Values estimated by a neural network for possibly hypothetical materials.

[ML-r2SCAN+rVV10] ML PdS2 contacted by Bi(01-12): unrelaxed W_sep = 0.4 J/m²
[ML-r2SCAN+rVV10] monolayer ZrS2 on PdTe2: unrelaxed W_sep = 0.3 J/m²
[ML-r2SCAN+rVV10] ML SnO contacted by PtTe: unrelaxed W_sep = 0.3 J/m²
[ML-r2SCAN+rVV10] ML SnSe contacted by Cu(110): unrelaxed W_sep = 1.6 J/m²
[ML-r2SCAN+rVV10] ML BiOCl contacted by Mg(10-10): unrelaxed W_sep = 0.5 J/m²
[ML-r2SCAN+rVV10] monolayer HfSe2 on Pd(100): unrelaxed W_sep = 1.4 J/m²
[ML-r2SCAN+rVV10] ML Sb2Te3 contacted by Os(0001): unrelaxed W_sep = 2.0 J/m²
[ML-r2SCAN+rVV10] ML PdS2 contacted by Sn(101): unrelaxed W_sep = 0.4 J/m²
[ML-r2SCAN+rVV10] ML SnS2 contacted by Mo(110): unrelaxed W_sep = 7.7 J/m²
[ML-r2SCAN+rVV10] ML α-In2Se3 (tetrahedral In down) contacted by Sn(100): unrelaxed W_sep = 0.3 J/m²
[ML-r2SCAN+rVV10] monolayer GaSe on Fe(110): unrelaxed W_sep = 1.1 J/m²
[ML-r2SCAN+rVV10] ML MoS2 contacted by Mg(0001): unrelaxed W_sep = 0.6 J/m²
[ML-r2SCAN+rVV10] ML ZrS3 contacted by Au(110): unrelaxed W_sep = 0.7 J/m²
[ML-r2SCAN+rVV10] monolayer MoSi2N4 on Ti2CCl2: unrelaxed W_sep = 0.3 J/m²
[ML-r2SCAN+rVV10] ML HfS2 contacted by Ag(100): unrelaxed W_sep = 0.8 J/m²
[ML-r2SCAN+rVV10] ML MoSi2N4 contacted by Ta2Se: unrelaxed W_sep = 0.3 J/m²
[ML-r2SCAN+rVV10] ML WSSe (Se side down) contacted by Y(10-10): unrelaxed W_sep = 1.4 J/m²
[ML-r2SCAN+rVV10] monolayer MoSe2 on ZrC(100): unrelaxed W_sep = 0.6 J/m²
[ML-r2SCAN+rVV10] ML MoSSe (S side down) contacted by Rh(100): unrelaxed W_sep = 1.9 J/m²
[ML-r2SCAN+rVV10] ML GeS contacted by Pd(110): unrelaxed W_sep = 3.5 J/m²
[ML-r2SCAN+rVV10] ML GaSe contacted by CoSi2(110): unrelaxed W_sep = 0.4 J/m²
[ML-r2SCAN+rVV10] ML PdS2 contacted by NbN(100): unrelaxed W_sep = 2.5 J/m²
[ML-r2SCAN+rVV10] ML MoSe2 contacted by Ag(110): unrelaxed W_sep = 0.8 J/m²
[ML-r2SCAN+rVV10] monolayer MoS2 on RuAl(110): unrelaxed W_sep = 1.6 J/m²
[ML-r2SCAN+rVV10] ML h-BN contacted by ZrSiS: unrelaxed W_sep = 0.3 J/m²
[ML-r2SCAN+rVV10] ML MoSSe (S side down) contacted by VN(100): unrelaxed W_sep = 0.7 J/m²
[ML-r2SCAN+rVV10] monolayer MoSi2N4 on NbC(100): unrelaxed W_sep = 0.5 J/m²
[ML-r2SCAN+rVV10] monolayer antimonene on NiSi2(111): unrelaxed W_sep = 0.8 J/m²
[ML-r2SCAN+rVV10] ML Bi2Se3 contacted by Ru(0001): unrelaxed W_sep = 2.1 J/m²
[ML-r2SCAN+rVV10] ML SnSe2 contacted by Ag(110): unrelaxed W_sep = 1.1 J/m²
[ML-r2SCAN+rVV10] ML ZrS3 contacted by Pd(100): unrelaxed W_sep = 2.3 J/m²